Surrogate-model predictions for known or invented materials (not first-principles results).

crystal, space group, method, estimated band-gap energy [eV]
FeMnO2, #115, ML-HSE, 1.4